Machine-learning estimates, not calculations

* 4H-carborundum, vacancy-mediated vanadium diffusion on the carbon sublattice, charge state -1: estimated r2SCAN meta-GGA migration barrier 4.43 eV
* ZnS (F-43m), interstitial Ru atoms in the 0 charge state, zinc-blende: ML-predicted r2SCAN kinetic barrier to long-range diffusion 1 eV
* ZnTe, P on interstitial sites in the +3 charge state, zinc-blende: ML-predicted HSE06 kinetic barrier to long-range diffusion 1.13 eV
* AlN (P63mc), Bi_int^+1, wurtzite: ML-predicted r2SCAN migration barrier 1.34 eV
* La2O3, mobile interstitial Br, q = -1, hexagonal: ML-HSE06 migration barrier 0.81 eV
* TiO2 (I41/amd), interstitially diffusing Pd carrying total charge +4, anatase: ML-HSE06 migration energy 1.58 eV